ML estimates for real and hypothetical materials:

- rhombohedral CdMnO₂ in R3̄m: ML-r2SCAN+U hydrostatic bulk modulus 151 GPa
- monoclinic Zn₄GeS₆ in Cc: ML-r²SCAN hydrostatic bulk modulus 53 GPa